# Learned estimates of DFT results for known or invented materials (not first-principles results)

Crystal	Space group	System	Functional	Remark	Result
Zn₃O₂(CO₃)	Cc	(001) slab, from the bulk band edges	ML-r2SCAN meta-GGA	-	ionization potential 6.96 eV
Si0.59375Ge0.28125Sn0.125/Si0.53125Ge0.46875 on Sn(001)	-	-	ML-HSE06 with spin–orbit coupling	this method failed a lab check	electron barrier from the first layer into the second -0.09 eV
(001)-oriented CsKC₂ surface	Pnma	-	an ML model of the study of adsorption in HSE06+D4 (starting from r²SCAN's structures)	-	adsorption energy of S by HSE06+D4 -0.72 eV
PdGeF₆	R3̄	-	ML-r²SCAN and HSE06	-	electronic permittivity 2.44
Ag₇Au(P₂O₇)₄	C2	-	ML-HSE06, on the structure from r²SCAN	-	electronic permittivity 4.47
Na₃CePu₂S₆	C2/m	-	ML-r²SCAN and HSE06	-	static dielectric constant 13.3
GaZr₂MoN₅	I4̄m2	-	ML-r2SCAN meta-GGA	-	formation energy -1.00 eV per atom
(101̄0)-oriented Cr₃OsC₂ surface	P6̄m2	-	ML-r2SCAN meta-GGA	-	surface energy 2.95 J/m²
Imma Zn₂SnO₄(101) [spinel (111)]/Pmn2₁ Cu₃AsS₄(110) stack	-	-	ML-r²SCAN+rVV10	this method failed a lab check	work of separation 0.93 J/m²
CaAl₄SiSnAu₃	C2/m	-	ML-r2SCAN meta-GGA	-	plasma frequency 4.64 eV
Ba₂NbO₄	Pnma	niobium vacancy hopping, path: the easiest	ML-r²SCAN on a learned potential's paths	-	migration barrier 2.07 eV
Fe (iron)	Im3̄m	Mn as a dilute alloying solute	ML-r2SCAN meta-GGA	-	heat of solution from its element 0.23 eV
Sr16Ca7PtO28	P1	-	ML-r²SCAN+U	-	shear modulus 53 GPa
a-Lu₀.₉₃Nb₀.₀₇O₁.₅₇	-	-	ML-r²SCAN+rVV10	a learned potential made the glass	Young's modulus 119 GPa
Sr₃Al₂As₄	C2/c	Asᵢ defect	ML-HSE06 hybrid DFT	further charges may be stable	transition level above valence band (+1/0) 0.37 eV
a-Si₀.₁₆Sb₀.₈₄	-	-	ML-r²SCAN with HSE06's shift	a learned potential made the glass; this method failed a lab check	estimated Tauc gap 0.39 eV
Mn₆Sn₃GeSe₄	P6₃22	-	ML-r2SCAN meta-GGA	-	formation energy -0.41 eV per atom
Fe₂GaInGe	I4₁/amd	-	ML-r²SCAN-L	-	formation energy 0.08 eV per atom
CaCd₂Si₁₁As₆	P1̄	-	ML-r²SCAN and r²SCAN+rVV10	-	static dielectric constant 16.6
La₄Nb₇Si₅B₂₁	Immm	-	ML-r2SCAN meta-GGA	-	resistivity at 300 K 26.9 μΩ cm
RbBiHBV₂O₉	P1̄	-	ML-r2SCAN meta-GGA	-	mean electron effective mass 7.5 electron masses
VMgO₃	R3c	neutral Vac_{O} defect, at the O-rich extreme	ML-r2SCAN meta-GGA	-	formation energy 4.63 eV
KAsSeS₅	Pmn2₁	-	ML-r²SCAN+rVV10	-	bulk modulus 13.4 GPa
Cd₂NF	I4₁/amd	In_{Cd} defect	ML-DD-RSH-CAM	further charges may be stable	transition level above valence band (+1/0) 1.62 eV